Estimated by a model fitted to DFT

* TmNiSb (110) [F-43m]/SrS (100) [Fm-3m]: surrogate r2SCAN+rVV10 work of separation 0.87 J m⁻²
* TaAs (103) [I4_1md]/Al (110) [Fm-3m]: surrogate r2SCAN+rVV10 work of separation 1.64 J m⁻²
* RbDyO2 (10-14) [R-3m]/RbO (011) [Immm]: surrogate r2SCAN+rVV10 work of separation 0.36 J m⁻²
* C2221 Y3TaO7(110) on Fm-3m CdF2(111): surrogate r2SCAN+rVV10 work of separation 2.08 J m⁻²